Within ML-DFT (r2SCAN), GaInS₂Te₂Zn in No. 5 is found to have a shear modulus of 21 GPa. Within ML-DFT (r2SCAN), Ti8Al3In3Mo2 in I-4 is found to have a shear modulus of 53 GPa. Fe₅Li₃Na₂O₁₀ in No. 59 was studied in ML-r2SCAN+U, where its shear modulus equals 75 GPa. LiNaS₂Sr in No. 156 was studied in ML-r2SCAN+rVV10, where its shear modulus equals 28 GPa. Ti2PdSn in Fm-3m was studied in ML-DFT (r2SCAN), where its shear modulus equals 35 GPa. Within ML-r2SCAN+rVV10, C₄HP₅ in No. 14 is found to have a shear modulus of 33 GPa. Mg₂NiO₈V₂ in No. 64 was studied in ML-DFT (r2SCAN), where its shear modulus equals 71 GPa. Ge₁₅Hf₁₂Mn₅Zr₈ in No. 123 was studied in ML-DFT (r2SCAN), where its shear modulus equals 86 GPa. Within ML-r2SCAN+rVV10, In₃Se₈Sn₃ in No. 166 is found to have a shear modulus of 13 GPa. GeRuSb2 in P4/nmm was studied in ML-r2SCAN+rVV10, where its shear modulus equals 45 GPa. Within ML-DFT (r2SCAN), Cu2AuZn2 in C2/m is found to have a shear modulus of 34 GPa. CaHf₄Zr₅ in No. 87 was studied in ML-DFT (r2SCAN), where its shear modulus equals 38 GPa.